Rough figures, taken from calculations and perturbed at random

ZnTe (F-43m), N on Te's site next to a vacancy of Te | approximate HSE06 (remark: the host may rearrange around N_Te–v_Te(-1); N_Te–v_Te can rearrange into a lower defect) | (+/-) charge transition level above the VBM 1.34 eV
hexagonal gallium nitride, Mg(Ga)-F(i) | approximate HSE06 (remark: Mg_Ga–F_i can rearrange into a lower defect; F_i can rearrange into a lower defect) | pairing energy (energy cost of separating the pair) for (Mg(Ga)-F(i))^{0} formed from Mg(Ga)^{-} + F(i)^{+} 1.31 eV
cubic Y3Al5O12 (YAG) (Ia-3d, cubic), Hf(i) migration, garnet, 4+ charge state | approximate r2SCAN (remark: r2SCAN's barrier changed by -0.31 eV from the smaller supercell to the larger, so it may not be converged in the cell's size; In r2SCAN a form with the displaced host atom further from the guest, or the host further rearranged, lies up to 0.2 eV below the lowest compact form) | three-dimensional migration energy 2.05 eV
monoclinic hafnium oxide, La(Hf)-Sn(Hf) | approximate HSE06 | pairing energy (energy cost of separating the pair) for Fermi energy at mid-gap 0.36 eV
sapphire (alumina), N(O)-H(i) | approximate HSE06 | (0/2-) charge transition level above the VBM 7.02 eV
m-zirconia, F(O)-Nb(Zr) | approximate HSE06 | pairing energy (energy cost of separating the pair) for Fermi energy at the conduction band edge 0.73 eV
HfSiO4 (I41/amd), F on O's site next to a vacancy of Si | approximate HSE06 (remark: F_O–v_Si can rearrange into a lower defect; v_Si(-4) may not be converged; v_Si can rearrange into a lower defect) | pairing energy (energy cost of separating the pair) for Fermi energy at mid-gap 3.39 eV
diamond cubic silicon (Fd-3m, cubic), Zn(Si)-Si(i) | approximate HSE06 (remark: Zn_Si–Si_i(+2) has rearranged away from the named sites) | pairing energy (energy cost of separating the pair) for (Zn(Si)-Si(i))^{2+} formed from Zn(Si)^{0} + Si(i)^{2+} 3.32 eV
B1 magnesium oxide, Al(Mg)-B(Mg) | approximate HSE06 (remark: Al_Mg–B_Mg(-3) can rearrange into a lower defect; Al_Mg–B_Mg(-3) has rearranged away from the named sites; the host may rearrange around Al_Mg–B_Mg(-3); some electrons of Al_Mg–B_Mg(-3) may be the host's own; Al_Mg–B_Mg can rearrange into a lower defect; some electrons of B_Mg(-2) may be the host's own) | pairing energy (energy cost of separating the pair) for (Al(Mg)-B(Mg))^{3-} formed from Al(Mg)^{+} + B(Mg)^{2-} + 2 e⁻ 1.99 eV
β-silicon nitride, C(Si)-H(i) | approximate HSE06 | pairing energy (energy cost of separating the pair) for Fermi energy at the valence band edge 0.27 eV
β-Ga2O3 (C2/m), Ca on Ga's site next to Cl on O's site | approximate HSE06 | (2+/+) charge transition level above the VBM -0.12 eV
bixbyite In2O3 (Ia-3), N on O's site | approximate HSE06 | (4+/3+) charge transition level below the CBM 1.08 eV
zinc-blende GaAs (F-43m), Be on Ga's site next to a vacancy of Ga | approximate HSE06 (remark: Be_Ga–v_Ga can rearrange into a lower defect; v_Ga can rearrange into a lower defect) | pairing energy (energy cost of separating the pair) for (Be(Ga)-V(Ga))^{3-} formed from Be(Ga)^{-} + V(Ga)^{2-} -0.18 eV
4H-SiC (P63mc), As on Si's site next to interstitial O | approximate HSE06 | pairing energy (energy cost of separating the pair) for (As(Si)-O(i))^{-} formed from As(Si)^{+} + O(i)^{2-} 0.78 eV
cubic BAs (boron arsenide) (F-43m, cubic), interstitial vanadium diffusion, zinc-blende, 1+ charge state, unpaired electrons: 2 | approximate HSE06 | three-dimensional migration energy 2.74 eV
tetragonal ZrSiO4 (zirconium silicate) (I41/amd, tetragonal), P(Si)-H(i) | approximate HSE06 | pairing energy (energy cost of separating the pair) for (P(Si)-H(i))^{2-} formed from P(Si)^{-} + H(i)^{-} -0.14 eV
rhombohedral lanthanum aluminate (R-3c, rhombohedral), Hf(Al)-V(O) | approximate HSE06 | pairing energy (energy cost of separating the pair) for Fermi energy at the valence band edge -0.85 eV
WS2 (P63/mmc), K migration by the interstitial mechanism, bulk 2H, charge +1 | approximate HSE06 (remark: r2SCAN's barrier changed by -0.36 eV from the smaller supercell to the larger, so it may not be converged in the cell's size) | migration barrier within the (0 0 1) plane 1.26 eV
wurtzite zinc oxide (P63mc, hexagonal), Ag(Zn)-Mg(Zn) | approximate HSE06 | pairing energy (energy cost of separating the pair) for (Ag(Zn)-Mg(Zn))^{+} formed from Ag(Zn)^{+} + Mg(Zn)^{0} -0.01 eV
trigonal SiO2 (silica) (P3221, trigonal), Au(i) migration, α-quartz, 1+ charge state | approximate r2SCAN | migration energy (Em) parallel to [0 0 1] 0.87 eV
romarchite (tin monoxide), H(i)-H(i) | approximate HSE06 | pairing energy (energy cost of separating the pair) for (H(i)-H(i))^{2+} formed from H(i)^{+} + H(i)^{+} -0.19 eV
monoclinic ordered Hf0.5Zr0.5O2 (Pc, monoclinic), O(i)-O(i), ordered alloy | approximate HSE06 (remark: the host may rearrange around O_i–O_i(+4); O_i–O_i(+4) may not be converged) | (4+/2+) charge transition level below the CBM 4.92 eV
orthorhombic Si2N2O (disilicon dinitride oxide) (Cmc21, orthorhombic), B(Si)-N(O) | approximate HSE06 | (+/0) charge transition level above the VBM 0.77 eV
La2O3 (P-3m1), B migration by the vacancy mechanism, hexagonal, on La's site, paired with a vacancy of La, charge -3 | approximate r2SCAN | migration barrier within the (0 0 1) plane 1.21 eV